Surrogate-model predictions

1. CuPd (110) deposited on Zr-ended ZrB<sub>2</sub> (0001): surrogate r2SCAN+rVV10 (remark: this method has passed no lab check, and failed one on pairs that react) work of separation 4.63 J/m²
2. Os (0001) deposited on MoC (10−10): surrogate r2SCAN+rVV10 (remark: this method has passed no lab check, and failed one on pairs that react) work of separation 5.39 J/m²
3. hexagonal WC (10-10)/tetragonal Ca<sub>4</sub>Sb<sub>2</sub>O (001): surrogate r2SCAN+rVV10 (remark: this method failed a lab check: work of separation) work of separation 1.21 J/m²
4. I4/mmm K2UO4(001) on Pm-3m RbCaF3(100): surrogate r2SCAN+rVV10 work of separation 1 J/m²
5. β-Ta<sub>2</sub>N (0001)/hexagonal Ti<sub>2</sub>GaC (0001): surrogate r2SCAN+rVV10 work of separation 6.31 J/m²
6. cubic Nb<sub>3</sub>Pt (110)/cubic Laves phase NdMg<sub>2</sub> (110): surrogate r2SCAN+rVV10 work of separation 3.32 J/m²
7. Fd-3m YIr2(100) on P-4m2 Ga2AsP(001) [zincblende (100)]: surrogate r2SCAN+rVV10 (remark: this method failed a lab check: work of separation) work of separation 3.37 J/m²
8. Fd-3m ZrW2(111) on Fm-3m YH2(111): surrogate r2SCAN+rVV10 work of separation 2.59 J/m²
9. trigonal Ti<sub>6</sub>O (0001)/orthorhombic Ge<sub>2</sub>ON<sub>2</sub> (100): surrogate r2SCAN+rVV10 (remark: this method failed a lab check: work of separation) work of separation 4.65 J/m²
10. SiC (100) (F-43m)/cubic Ar (111): surrogate r2SCAN+rVV10 work of separation 0.12 J/m²
11. P-6m2 MoP(10-10) on R-3c IrF3(10-11): surrogate r2SCAN+rVV10 (remark: this method failed a lab check: work of separation) work of separation 1.96 J/m²
12. cubic CaO (100)/hexagonal AlN (10-10): surrogate r2SCAN+rVV10 work of separation 1.38 J/m²